Neural-network predictions

KIn3Cl6 (P21/c) was studied in ML-r2SCAN+rVV10 shifted to the HSE06 gap, where its birefringence at long wavelengths equals 0.028.